Machine-learning estimates, not calculations

- trigonal Sb₂Te(0001) grown on cubic Cu₃Au(110): estimated r2SCAN+rVV10 work of separation (WoS) 1.34 J/m2
- tetragonal Zr₂Ni(101) grown on monoclinic Lu₂SiO₅(201̄): estimated r2SCAN+rVV10 (remark: this method failed a lab check: work of separation) work of separation (WoS) 1.79 J/m2
- LiCl(110) covered by Pt(001): estimated r2SCAN+rVV10 (remark: this method failed a lab check: a work of adhesion's change between two substrates) interfacial cleavage energy 0.71 J/m2
- Pm-3n Nb3Ge(100) on P-31m Ta2N(10-10): estimated r2SCAN+rVV10 work of separation (WoS) 5.25 J/m2